Surrogate-model predictions

crystal  system  method  remark  result
c-In2O3  zinc–sulfur defect pair (ZnIn–SO)  estimated HSE  shallow levels aren't counted  (5+/3+) defect level below the bottom of the conduction band 1.41 eV
alpha-quartz O2Si  lithium–copper defect pair (Li_i–Cu_i)  ML-predicted HSE  shallow levels aren't counted  (0/2-) defect level below the bottom of the conduction band 0.02 eV